A fitted model's guesses for known or invented materials (not calculations).

Mn2SnSi (P312); ML-r²SCAN; maximum magnetic moment on an individual atom 3.33 μ_B